# Values estimated by a neural network for possibly hypothetical materials (not first-principles results)

With ML-r²SCAN, we obtain for EuAg7Al5 (Imm2) a sunlight absorbed by an opaque piece of 31 %.
With ML-r²SCAN, we obtain for ordered Ba0.5Ca0.5FeNi3Au (No. 139) a sunlight absorbed by an opaque piece of 40 %.
Calculations on Au2EuGa2 (No. 127) with ML-r²SCAN yield a sunlight absorbed by an opaque piece of 34 %.
With ML-r²SCAN, we obtain for Ru10VTi2Zr14F7 (No. 123) a sunlight absorbed by an opaque piece of 46 %.
Calculations on Al7Cu16Zr6 (No. 225) with ML-r²SCAN yield a sunlight absorbed by an opaque piece of 39 %.
With ML-r²SCAN, we obtain for ordered Hf0.5Ti0.5Ir2Al (No. 123) a sunlight absorbed by an opaque piece of 48 %.
With ML-r²SCAN, we obtain for Sn5Pd3Y2 (No. 72) a sunlight absorbed by an opaque piece of 41 %.
With ML-r²SCAN, we obtain for Al6VHf (No. 123) a sunlight absorbed by an opaque piece of 46 %.
Calculations on In3Ni2Tb (No. 191) with ML-r²SCAN yield a sunlight absorbed by an opaque piece of 44 %.
With ML-r²SCAN, we obtain for CrPt2NiC (P4/mmm) a sunlight absorbed by an opaque piece of 41 %.
Calculations on Zn3Ga2Ba (No. 63) with ML-r²SCAN yield a sunlight absorbed by an opaque piece of 36 %.
Calculations on RhPtGa2Zn2Y3Sr (No. 129) with ML-r²SCAN yield a sunlight absorbed by an opaque piece of 44 %.
Calculations on AuCuIn4EuCa4 (No. 216) with ML-r²SCAN yield a sunlight absorbed by an opaque piece of 39 %.
Calculations on Au5IrMg6 (No. 65) with ML-r²SCAN yield a sunlight absorbed by an opaque piece of 20 %.
With ML-r²SCAN, we obtain for Cu3ScLa (No. 63) a sunlight absorbed by an opaque piece of 32 %.
With ML-r²SCAN, we obtain for GaTa3Zr15Mg4N26 (No. 166) a sunlight absorbed by an opaque piece of 60 %.
Calculations on Au2TiScAs2 (No. 187) with ML-r²SCAN yield a sunlight absorbed by an opaque piece of 50 %.
With ML-r²SCAN, we obtain for LaV3B6Mo21W2 (No. 187) a sunlight absorbed by an opaque piece of 36 %.
Calculations on BaRh4Sn6 (I-42m) with ML-r²SCAN yield a sunlight absorbed by an opaque piece of 50 %.
With ML-r²SCAN, we obtain for Bi5Lu3 (No. 43) a sunlight absorbed by an opaque piece of 40 %.
Calculations on ScMgMn4 (F-43m) with ML-r²SCAN yield a sunlight absorbed by an opaque piece of 40 %.
With ML-r²SCAN, we obtain for Y3Au2Ge7 (P2/m) a sunlight absorbed by an opaque piece of 36 %.
Calculations on SrZn2CdSi (P4/nmm) with ML-r²SCAN yield a sunlight absorbed by an opaque piece of 45 %.
With ML-r²SCAN, we obtain for PdZr3O (No. 221) a sunlight absorbed by an opaque piece of 41 %.